Estimates, from a fitted model

compound | ML-estimated band gap [eV]
Cs0.15K0.85O2: 1.77
Cs0.3Rb0.7SnI3: 1.49
SrBi2PtO5: 1.79
La2MgZrO6: 5.20
Cd0.01In0.94Te0.06As0.99: 0.56
HgF14: 3.84
CuInSe1.9S0.1: 0.99
Al0.92Ga0.08Sb0.467As0.533: 1.60
Gd0.81Ga7.19O12: 4.99
BaNd2CdFe2O8: 2.17
Na2Te3Ir3O16: 1.15
Ge0.22Pb0.78Se: 0.32
BaCu2GeO4: 2.40
LaMn2H7Pd: 1.39
As0.08O8S2ScV0.92: 2.71
GeTeRu: 0.60
BaSrInSbO6: 3.69
CdSe0.94O0.06: 1.66
Zn0.07TePb0.93: 0.38
W0.4Mo0.6SO6: 3.10
orthorhombic Ba0.98Tl0.02Fe2S2.76Se0.2 (Cmcm): 0.21
BaMn2Fe6Ge4O19: 1.89
YbBr0.06Cl2.94: 4.03
Ba3Sb2: 0.81